Formula & Space group & System & Method & Result \\
\hline
Ag$_{3}$BiSr$_{4}$ & I4/mmm & - & ML-r2SCAN & rms electron group velocity at E$_{F}$ 4.77 ×10⁵ m/s \\
C$_{2}$FeO$_{6}$Sr & R$\bar{3}$ & (01$\bar{1}$2)-oriented surface & ML-r2SCAN+U & predicted E$_{g}$,surf 3.10 eV \\
BiF$_{6}$Tl & Pmma & - & ML-r2SCAN & splitting of the top two valence bands 0.288 eV \\
N$_{4}$Ni$_{2}$PSc & Pmn2$_{1}$ & - & ML-r2SCAN shifted to the HSE06 gap & direct absorption edge (α = 1 μm⁻¹) 2.42 eV \\